BaLu₁₈In₄P₂N₂ (I4/mmm, No. 139); ML-r²SCAN; average speed of sound: 2.34 km s⁻¹